Surrogate-model predictions

corundum (Al2O3), La on Al's site next to Sn on Al's site by ML-predicted HSE06 (remark: shallow levels aren't counted) => energy of the +3/+2 transition above the valence band top 0.03 eV
β-Ga2O3, substitutional Li on the Ga site paired with interstitial Cr at nearest-neighbour distance by ML-predicted HSE06 (remark: shallow levels aren't counted) => location of ε(+1/0) above the valence band edge 2.16 eV
β-Si3N4, nearest-neighbour configuration of one Hf atom in place of a host Si atom and the Be_i defect by ML-predicted HSE06 (remark: shallow levels aren't counted) => ε(+2/0) above the valence band maximum 3.04 eV
HfO2 (Pca21), Ag on Hf's site next to Sr on Hf's site by ML-estimated HSE06 (remark: shallow levels aren't counted) => -1/-2 level, VBM-referenced 1.51 eV